Compound; Symmetry; Functional; Spin-orbit-corrected cohesive energy E_coh [eV atom⁻¹]
Cu1 La2 Sb4; P-4m2, tetragonal; ML-r²SCAN+rVV10; 4.29
Y3Br2Zn4; P-3m1; ML-r²SCAN; 3.09
As4 Ca1 Sn1; C2/c, monoclinic; ML-r²SCAN; 3.18
Au1 Co19 La5; I4mm, tetragonal; ML-r²SCAN; 4.50
K5 Sb1 Te4; Immm, orthorhombic; ML-r²SCAN; 2.50
Sc3Ni8Sn; P3m1; ML-r²SCAN; 4.73
Ag2 Al3 Ir1 Zr3; P-62m, hexagonal; ML-r²SCAN; 5.00
Ba1 Bi3 Ga2; C2/c, monoclinic; ML-r²SCAN+rVV10; 2.68